Estimates, from a fitted model

Columns: ML-estimated thermal conductivity [W/(m K)]; ML-estimated Debye temperature [K]
Fe$_2$S$_3$ (iron sulfide) is 5.1 376
BaCa$_2$N$_2$ (barium calcium nitride) is 2.3 316
MgP (magnesium phosphide) is 3.6 462
Ag2CdSnS4 is 1.0 204
Er$_2$Yb$_2$Lu$_2$Si$_6$Se$_{21}$ is 1.1 209
Zn2Br0.52NCl0.48 is 3.3 302
Nd$_6$CoTe$_2$ (neodymium cobalt telluride) is 1.4 184
LiY0.02Lu0.98F4 is 4.5 357
AgBSe$_2$ is 1.0 213
GaSb$_{0.5}$P$_{0.5}$ is 11 338
GaFe$_6$AgB$_6$O$_{17}$ is 3.0 499
Cs-Be-Bi compound CsBeBi [F$\bar{4}$3m, #216] is 3.0 159
Cd3Si3Rh2O12 is 3.5 456
Sc0.2Zr0.92Ir0.98Sb0.9 is 4.5 282
I$_6$N$_6$ is 2.6 120
Zr$_5$Sb$_6$ (zirconium antimonide) is 6.4 293